{"formula": "MgHf2O5", "sg": "Cmcm, no. 63", "case": "dysprosium-on-hafnium substitution (Dy(Hf))", "xc": "ML-r²SCAN with HSE06 band edges", "remark": "further charges may be stable; 4f levels left out", "transition level above valence band (0/-1) [eV]": 1.16}
{"formula": "SrSiF6", "sg": "Cmme, no. 67", "case": "fluorine vacancy defect (Vac(F))", "xc": "ML-DD-RSH-CAM", "remark": "further charges may be stable", "transition level above valence band (0/-1) [eV]": 9.34}
{"formula": "CuAlSe2", "sg": "I-42d, no. 122", "case": "nitrogen-on-selenium substitution (N(Se))", "xc": "ML-r²SCAN with HSE06 band edges", "remark": "further charges may be stable", "transition level above valence band (0/-1) [eV]": 0.40}
{"formula": "beta-BiF3", "case": "fluorine self-interstitial (F(i))", "xc": "ML-r²SCAN with HSE06 band edges", "remark": "further charges may be stable", "transition level above valence band (0/-1) [eV]": 1.51}
{"formula": "CuAlO2", "sg": "P63/mmc, no. 194", "case": "aluminum-on-copper antisite (Al(Cu))", "xc": "ML-HSE", "remark": "further charges may be stable", "transition level above valence band (0/-1) [eV]": 3.09}
{"formula": "PtSi3P2", "sg": "P1, no. 1", "case": "germanium-on-phosphorus substitution (Ge(P))", "xc": "ML-r²SCAN with HSE06 band edges", "remark": "further charges may be stable", "transition level above valence band (0/-1) [eV]": 0.00}
{"formula": "BeZnSi2P4", "sg": "I-4", "case": "C on P's site", "xc": "ML-r²SCAN with HSE06 band edges", "remark": "further charges may be stable", "transition level above valence band (0/-1) [eV]": 0.06}
{"formula": "B3AlN4", "sg": "Cm, no. 8", "case": "nitrogen vacancy defect (Vac(N))", "xc": "ML-DD-RSH-CAM", "remark": "further charges may be stable", "transition level above valence band (0/-1) [eV]": 5.33}
{"formula": "AgBiSe2", "sg": "R-3m, no. 166", "case": "vanadium-on-bismuth substitution", "xc": "ML-HSE", "remark": "further charges may be stable", "transition level above valence band (0/-1) [eV]": 0.25}
{"formula": "Ti2RhIrAs2", "sg": "Pm, no. 6", "case": "manganese-on-arsenic substitution (Mn(As))", "xc": "ML-HSE", "remark": "further charges may be stable", "transition level above valence band (0/-1) [eV]": 0.28}
{"formula": "Mg3Te2S", "sg": "Cc, no. 9", "case": "sulfur-on-magnesium antisite (S(Mg))", "xc": "ML-r²SCAN with HSE06 band edges", "remark": "further charges may be stable", "transition level above valence band (0/-1) [eV]": 1.69}
{"formula": "SrCuSF", "sg": "P4/nmm, no. 129", "case": "copper vacancy defect (Vac(Cu))", "xc": "ML-DD-RSH-CAM", "remark": "further charges may be stable", "transition level above valence band (0/-1) [eV]": 0.21}